Surrogate-model predictions

ML-predicted HSE06 predicts that the As_C-F_i complex in diamond has a Fermi-level-dependent binding energy at the valence band's top of 0.89 eV. estimated HSE06 predicts that a tin atom occupying a gallium site paired with a fluorine atom at an interstitial site in wurtzite GaN (P63mc) has a binding energy (positive if they attract) (between neutral defects) of 3.14 eV. estimated HSE06 gives an O_C substitution beside chlorine substituting for carbon in 4H-SiC a binding energy of the +5 complex of -2.2 eV. surrogate HSE06 predicts that substitutional Hf on the Sn site next to the O vacancy in rutile SnO2 (P42/mnm) has a binding energy (positive if they attract) (Fermi level at the conduction band's bottom) of -0.3 eV. surrogate HSE06 predicts that Al on the Ga site paired with Ta at a Ga site in In0.5Ga0.5As, with In and Ga in alternate (001) planes (the real alloy is mostly random) has a binding energy (positive if they attract) (between neutral defects) of 0 eV. estimated HSE06 predicts that an extra N atom between lattice sites immediately neighbouring Cr at an interstitial site in polar orthorhombic HfO2 has a binding energy (attraction positive) for Cr_i(0) + N_i(-1) → Cr_i–N_i(-1) of 0.56 eV. estimated HSE06 gives Ag in place of one Si atom paired with interstitial Fe in Si-I a binding energy (positive if they attract) (between neutral defects) of 1.07 eV. ML-predicted HSE06 predicts that the Cl_i defect directly beside Ti occupying one Ga site in beta-Ga2O3 has a binding energy (attraction positive) for Ti_Ga(0) + Cl_i(0) → Ti_Ga–Cl_i(0) of 0.77 eV. ML-estimated HSE06 predicts that the Hf-on-Si substitution in the first coordination shell of an extra Mn atom between lattice sites in β-Si3N4 (P63/m) has a binding energy associated with Hf_Si(0) + Mn_i(+1) → Hf_Si–Mn_i(+1) of 0.56 eV. ML-estimated HSE06 predicts that Na on Ce's site next to interstitial N in fluorite CeO2 has an energy lowering upon pairing, Na_Ce(-3) + N_i(-1) → Na_Ce–N_i(-4) of -0.04 eV. ML-predicted HSE06 gives the S_O-F_i pair in bixbyite Sc2O3 a complex binding energy for total charge +1 of 1.93 eV. ML-HSE06 gives the Sn_Ge-Cr_i complex in diamond-cubic Ge a binding energy associated with Sn_Ge(0) + Cr_i(+1) → Sn_Ge–Cr_i(+1) of 0.08 eV.